Surrogate-model predictions

{"compound": "Fd-3m CoCr2O4(100) on F-43m CuBr(100)", "method": "ML-estimated r²SCAN+rVV10", "W_sep [J/m^2]": 1.09}
{"compound": "I-42d CuGaS2(101) on Pnma CaSnO3(010)", "method": "ML-estimated r²SCAN+rVV10", "W_sep [J/m^2]": 0.81}
{"compound": "Nb3Au(111)/NbRh3(100)", "method": "ML-estimated r²SCAN+rVV10", "W_sep [J/m^2]": 4.68}
{"compound": "Fe3Si(110)/WN(10-10)", "method": "ML-estimated r²SCAN+rVV10", "W_sep [J/m^2]": 2.9}
{"compound": "Na(100)/CaAg(010)", "method": "ML-estimated r²SCAN+rVV10", "W_sep [J/m^2]": 0.61}
{"compound": "NbIr3(111)/RuB2(001)", "method": "ML-estimated r²SCAN+rVV10", "W_sep [J/m^2]": 4.31}
{"compound": "Sr(111) on top of tetragonal zirconia-type ZrO2(101)", "method": "ML-estimated r²SCAN+rVV10", "remark": "this method failed a lab check: a work of adhesion's change between two substrates", "W_sep [J/m^2]": 0.94}
{"compound": "Si(111)/hexagonal GaN(0001)A", "method": "ML-estimated r²SCAN+rVV10", "W_sep [J/m^2]": 3.53}
{"compound": "I4/mcm Ni2B(211) on Fm-3m CoSi2(110)", "method": "ML-estimated r²SCAN+rVV10", "W_sep [J/m^2]": 4.15}
{"compound": "Fd-3m Si(100) on Fm-3m RbI(100)", "method": "ML-estimated r²SCAN+rVV10", "W_sep [J/m^2]": 0.34}
{"compound": "Re(0001)/BaGeF6(11-20)", "method": "ML-estimated r²SCAN+rVV10", "remark": "this method failed a lab check: work of separation", "W_sep [J/m^2]": 0.58}
{"compound": "HfN(100)/Cu2GeTe3(010)", "method": "ML-estimated r²SCAN+rVV10", "W_sep [J/m^2]": 1.07}